Machine-learning estimates, not calculations

ML-predicted r2SCAN predicts that interstitial Co (Co_i) diffusion in Y2O3 (Ia-3, no. 206) (bixbyite, 2+ charge state) has a migration barrier of 1.08 eV.